Surrogate-model predictions

| crystal | functional | remark | work of interfacial separation [J m-2] |
|---|---|---|---|
| tetragonal La2Pd2O5(110) covered by cubic SrHg(111) | estimated r²SCAN+rVV10 | this method failed a lab check: work of separation | 1.8 |
| 4H silicon carbide (10-10) covered by tetragonal Hf3Ge2(111) | estimated r²SCAN+rVV10 | this method failed a lab check: work of separation | 3.4 |
| orthorhombic palladium monosilicide (101) covered by hcp erbium(10-10) | estimated r²SCAN+rVV10 | - | 3.4 |
| cubic copper(I) iodide (100) covered by rock-salt lithium fluoride (100) | estimated r²SCAN+rVV10 | - | 0.2 |
| monoclinic niobium pentoxide (001) covered by γ′-Cu3Al(100) | estimated r²SCAN+rVV10 | this method failed a lab check: work of separation | 1.1 |
| tetragonal lutetium phosphate (110) covered by orthorhombic Ti3B4(001) | estimated r²SCAN+rVV10 | this method failed a lab check: work of separation | 1.4 |
| rhombohedral KErTe2(10-14) covered by cubic potassium bromide (100) | estimated r²SCAN+rVV10 | - | 0.5 |
| cubic TmAu(110) covered by tetragonal molybdenum disilicide (001) | estimated r²SCAN+rVV10 | - | 3 |